1. Ag2PtMoTe6 [#11]: ML-r2SCAN+rVV10 estimated band gap 0.00 eV
2. Sc2RhAl [#123]: ML-r2SCAN estimated band gap 0.00 eV